These calculated values have been blurred a little, so none is exact

Formula & Symmetry & System & Method & Remark & Result \\
\hline
tetragonal HfSiO$_4$ & #141 & O-vacancy-assisted migration of O-site Cl, zircon-type, charge state +3 & approximate r2SCAN & - & migration barrier (in all three dimensions) 3.31 eV \\
monoclinic HfZrO$_4$ & #7 & C–Y defect pair (C$_{\mathrm{O}}$–Y$_{\mathrm{Zr}}$), an ordered alloy & approximate HSE06 & - & transition level above valence band (+2/+1) 3.32 eV \\
c-BN & - & vacancy–vacancy defect pair (V$_{\mathrm{B}}$–V$_{\mathrm{N}}$) & approximate HSE06 & - & transition level above valence band (+1/0) 1.77 eV \\
A-La$_2$O$_3$ & - & N–vacancy defect pair (N$_{\mathrm{O}}$–V$_{\mathrm{O}}$) & approximate HSE06 & a level of N_O–v_O may be missing & transition level above valence band (-2/-3) 5.71 eV \\